Properties predicted by machine learning for real and hypothetical materials (not simulated directly)

Q: What does ML-r2SCAN meta-GGA give for the sodium scandium tin sulfide Na3Sc3SnS8 (No. 166)?
A: The hole mass is 0.97 m_e.

Task: estimate the ML-r2SCAN meta-GGA result for the (100) face of MnGa12 intermetallic (No. 204).
Answer: adsorption energy of Cl by r2SCAN -1.13 eV

Q: What does ML-r2SCAN meta-GGA give for NaMg2IN2O10 (No. 14)?
A: The predicted band gap is 3.99 eV.

Task: estimate the ML-r2SCAN meta-GGA result for SnCdN2 (C2/m).
Answer: formation energy 0.19 eV/atom

Q: What does ML-r2SCAN meta-GGA give for Zr2TiCrSb2P (P2)?
A: The formation energy is -0.85 eV/atom.

Task: estimate the ML-r²SCAN+rVV10 result for glassy SiHfOx (Si:Hf = 85:15) (remark: a learned potential made the glass).
Answer: formation energy -3.06 eV/atom

Q: What does an ML model of a dielectric-dependent hybrid + spin-orbit coupling give for a LaLuO3/Sr0.5Pb0.5ZrO3 heterostructure (substrate: KNbO3(001)) (remark: this method failed a lab check)?
A: The electron barrier from the first layer into the second is -2.12 eV.

Q: What does ML-r2SCAN meta-GGA give for the Ba3AlO4F (100) surface (No. 140)?
A: The ionization potential is 3.16 eV.

Task: estimate the ML-r²SCAN, quasi-harmonic to first order result for the tantalum telluride Ta5Te8 (No. 12).
Answer: mean linear thermal expansion at 300 K by r2SCAN 11.1 10⁻⁶/K

Q: What does ML-r²SCAN+rVV10 give for Vac_{La}[0] in La6SiSe2S3 (No. 12) (La-rich growth conditions)?
A: The formation energy is 2.92 eV.

Task: estimate the ML-r²SCAN+rVV10 result for bilayer TcO3F (remark: this method failed a lab check).
Answer: work of separation 0.277 J/m²

Task: estimate the ML-r2SCAN meta-GGA result for Mg6GaSn5 intermetallic (No. 10).
Answer: bulk modulus 50.7 GPa

Task: estimate the ML-HSE06 hybrid DFT result for ordered KSn0.5Si0.5S2 (No. 144).
Answer: predicted band gap 3.10 eV

Q: What does ML-r2SCAN meta-GGA give for KNaGdNbO5 (No. 129) (remark: without LO-TO splitting)?
A: The highest zone-center phonon is 828 cm-1.

Q: What does ML-r2SCAN meta-GGA give for In8P7N (F-43m)?
A: The shear modulus is 32.8 GPa.

Task: estimate the ML-HSE06 + spin-orbit coupling result for a GaP/InAlAs (In fraction 0.875) heterostructure (substrate: GaAs(001)) (remark: this method failed a lab check).
Answer: hole barrier from the first layer into the second -0.52 eV

Q: What does ML-r2SCAN meta-GGA give for Mg3ZrAu4 intermetallic (No. 123)?
A: The predicted band gap is 0.00 eV.

Q: What does ML-r2SCAN meta-GGA give for the (111) face of beryllium gallium oxide BeGa2O4 (No. 227) (from the bulk band edges)?
A: The ionization potential is 6.08 eV.

Q: What does an ML model of the study of adsorption in HSE06 (starting from r²SCAN's structures) give for the (10-11) face of Y4NbMoRh6 intermetallic (No. 166)?
A: The adsorption energy of O by HSE06 is -2.08 eV.

Task: estimate the ML model of a dielectric-dependent hybrid + spin-orbit coupling result for a PbTiO3/K0.5Ag0.5TaO3 heterostructure (substrate: SrTiO3(001)) (remark: this method failed a lab check).
Answer: electron barrier from the first layer into the second 0.24 eV

Q: What does ML-r²SCAN+U give for MgGaFeSb2O9 (No. 65)?
A: The hole mass is 2.29 m_e.

Q: What does ML-HSE06 hybrid DFT give for amorphous As32Ge11Ga4S45Te8 (remark: a learned potential made the glass)?
A: The predicted gap without tail states is 2.21 eV.

Task: estimate the ML-r²SCAN+rVV10 result for K2ZrBAs3 (No. 5).
Answer: static dielectric constant 12.4

Task: estimate the ML-r²SCAN+rVV10 with HSE06 band edges result for a Pt (001) coating on fluorite-type PbF2 (110).
Answer: electron barrier 3.22 eV

Q: What does ML-r2SCAN meta-GGA give for the (102) face of strontium gallium carbide Sr2GaC (No. 62)?
A: The work function is 2.49 eV.

Task: estimate the ML-r²SCAN+rVV10 with HSE06 band edges result for cubic YN (100) grown on cubic PbTe (100).
Answer: valence offset (film less substrate) -0.10 eV

Q: What does ML-r²SCAN+rVV10 give for glassy Zr0.59W0.22Si0.19O2.22 (remark: a learned potential made the glass)?
A: The Young's modulus is 85 GPa.

Task: estimate the ML-r²SCAN+rVV10 with HSE06 band edges result for P63/mcm Zr5Ge3(10-10) on P-3m1 MgO2H2(0001) (remark: this method failed a lab check).
Answer: electron barrier 1.08 eV

Task: estimate the ML-r²SCAN+U result for MgNi4PbSe7O25 (No. 36).
Answer: electron effective mass 4.0 m_e

Task: estimate the ML-r²SCAN+U+rVV10 result for the (001) face of ruthenium oxide RuO2 (No. 136).
Answer: work function 5.27 eV

Q: What does ML-r2SCAN meta-GGA give for Ca2Mg6Ni intermetallic (No. 164)?
A: The bulk modulus is 36.8 GPa.

Task: estimate the ML-r2SCAN meta-GGA result for MnCa (I41/amd).
Answer: plasma frequency 2.49 eV